Estimates for ideal, clean interfaces

formula	functional	remark	work of separation [J m⁻²]
Y(0001) deposited on MnP-type NiGe(210)	ML-predicted r²SCAN+rVV10	this method has passed no lab check, and failed one on pairs that react	3.1
hexagonal NbSi2(10-10)/CsCl-type YbIn(110) interface	ML-predicted r²SCAN+rVV10	-	2.41
rock-salt ErAs(100)/monoclinic NdS2(100) interface	ML-predicted r²SCAN+rVV10	this method failed a lab check: work of separation	1.48
monoclinic ZrO2(11-1)/monoclinic InTaO4(010) interface	ML-predicted r²SCAN+rVV10	-	1.04
TiSi2(010) (Cmcm)/cubic K2SnCl6(111) interface	ML-predicted r²SCAN+rVV10	this method failed a lab check: work of separation	1.52
orthorhombic CaMnO3(010)/tetragonal RbAlF4(001) interface	ML-predicted r²SCAN+rVV10	-	0.59
body-centered tetragonal In(110)/orthorhombic ScGe2(010) interface	ML-predicted r²SCAN+rVV10	-	1.48
tetragonal WSi2(110)/hexagonal ScB2(10-11) interface	ML-predicted r²SCAN+rVV10	-	3.51
TiN(001) deposited on B-type pentoxide-type Nb2O5(100)	ML-predicted r²SCAN+rVV10	this method failed a lab check: a work of adhesion's change between two substrates	1.58
P6/mmm ThNi2(10-10) on Pnma GeSe(100)	ML-predicted r²SCAN+rVV10	this method failed a lab check: work of separation	2.47
cubic CoSi(100)/β-Zr2N2S(0001) interface	ML-predicted r²SCAN+rVV10	this method failed a lab check: work of separation	2.05
Fm-3m CsF(100) on Pbcn Rh2O3(010)	ML-predicted r²SCAN+rVV10	-	0.7
CsCl-type LiTl(110)/hexagonal PdTe(10-10) interface	ML-predicted r²SCAN+rVV10	-	1.21
tetragonal FePt(001)/D03 LaMg3(100) interface	ML-predicted r²SCAN+rVV10	-	3.17
orthorhombic Rh2O3(100)/tetragonal SrWO4(001) interface	ML-predicted r²SCAN+rVV10	-	1.91
bcc Cs(110)/orthorhombic ScAlO3(100) interface	ML-predicted r²SCAN+rVV10	this method failed a lab check: work of separation	0.73
cubic AlAs(110)/sulvanite-type Cu3TaTe4(110) interface	ML-predicted r²SCAN+rVV10	-	0.72
FeB-type ZrGe(001)/marcasite-type NiSb2(010) interface	ML-predicted r²SCAN+rVV10	-	1.45
P63/mcm Zr5Ge3(10-10) on Pnma PrScO3(001)	ML-predicted r²SCAN+rVV10	this method failed a lab check: work of separation	2.44
cubic Cu3Au(110)/orthorhombic SiS2(110) interface	ML-predicted r²SCAN+rVV10	this method failed a lab check: work of separation	0.55
trigonal Zr5Te6(10-10)/rhombohedral RbTmS2(0001) interface	ML-predicted r²SCAN+rVV10	this method failed a lab check: work of separation	0.34
orthorhombic YSi(010)/orthorhombic MoO3(100) interface	ML-predicted r²SCAN+rVV10	this method failed a lab check: work of separation	3.09
C2/m Nb6C5(11-1) on P4/mmm FePt(101)	ML-predicted r²SCAN+rVV10	-	3.19
cubic CuI(100)/rhombohedral RbLaO2(10-14) interface	ML-predicted r²SCAN+rVV10	-	0.55